A fitted model's guesses for real and hypothetical materials.

ML-r2SCAN+rVV10 with HSE06 band edges predicts that a film of tetragonal MnAl(001) on zinc-blende MgS(110) (remark: this method failed a lab check) has a Schottky barrier height for electrons of 1.23 eV.
ML-r2SCANh gives Ga$_4$SiO$_8$ (P3, No. 143) a static relative permittivity of 8.1.
ML-DFT-r2SCAN gives an AgIr electrode on a-ZrO$_2$, with 2 O/nm² at the interface (remark: a learned potential made the glass) an unrelaxed work of adhesion of 1.79 J/m^2.
ML-DFT-r2SCAN gives In and Ti on each other's sites in In2Ti4O11 (C2/m) (charge: 0) a close anti-site pair energy of 1.01 eV.
ML-r2SCAN+rVV10 predicts that amorphous Ge$_{36}$Sb$_7$Te$_{57}$ (remark: a learned potential made the glass) has a mass density of 5.59 g/cm^3.
ML-DFT-r2SCAN gives RuGa$_4$ (Im$\bar{3}$m, No. 229) an ω$_p$ of 4.38 eV.
ML-DFT-r2SCAN predicts that Sb on amorphous Al2O3 (remark: a learned potential made the glass) has an unrelaxed work of adhesion of 0.23 J/m^2.
ML-DFT-HSE06 gives N replacing O (N$_{O}$) in Sb$_2$S$_6$O$_{21}$ (P$\bar{1}$, No. 2) (remark: further charges may be stable) an acceptor level (0/-) above E$_v$ of 1.46 eV.